Estimates, from a fitted model

A: Cs$_{2}$K$_{2}$LaPdBr$_{11}$ has an ML-estimated bulk modulus of 8.8 GPa.
Sample: Ba$_{0.85}$Zn$_{0.987}$Fe$_{0.01}$Mn$_{0.002}$C$_{2.151}$O$_{6}$. Known ML-estimated bulk modulus B: 73 GPa.
The ML-estimated elastic constant C11 of PrHO has a value of 237 GPa.
Pr$_{0.01}$Mg$_{2.99}$Bi$_{0.64}$O$_{1.36}$ (space group P-3m1, No. 164) has an ML-estimated Young's modulus of 121 GPa at room temperature.
ML-estimated volume per atom [P21/c LiH7Ti5Cl2O4] = 10.89 Å³
ML-estimated Debye temperature Θ_D of Sc$_{3}$NaGeSe$_{7}$ at 300 K: 297 K
Reminder to self: ML-estimated bulk modulus B of FeSe$_{2}$S = 65 GPa.
Product: SmMgSn [P-62m, No. 189]
ML-estimated average atomic volume: 26.3 Å^3